Estimated by a model fitted to DFT

- C2/c SnNb2O6(001) on P42/mnm SnO2(101): ML-predicted r2SCAN+rVV10 work of separation W_sep 1.7 J m⁻²
- Ba(110) on V2C(110) (ζ-Fe2N structure): ML-predicted r2SCAN+rVV10 (remark: this method has passed no lab check, and failed one on pairs that react) work of separation W_sep 1.98 J m⁻²